Estimates for ideal, clean interfaces

Task: estimate the surrogate r2SCAN+rVV10 result for Fm-3m NdS(100) on P-3m1 La2O2S(0001) (remark: this method failed a lab check: work of separation).
Answer: work of separation 0.94 J/m²

Task: estimate the surrogate r2SCAN+rVV10 result for the Ta4N5(001)/LiGa(100) interface.
Answer: work of separation 1.8 J/m²

Q: What does surrogate r2SCAN+rVV10 give for the ScB12(100)/AuZn(111) interface?
A: The work of separation is 2.05 J/m².

Task: estimate the surrogate r2SCAN+rVV10 result for the ScRh3(111)/Mn2Au(110) interface.
Answer: work of separation 3.65 J/m²